Crystal; Symmetry; Method; Modulus of rigidity [GPa]
Ba3HfPb2O9; P-3m1; ML-r2SCAN; 76
tetragonal MnSiPd₄Au; P4/nmm; ML-r2SCAN; 53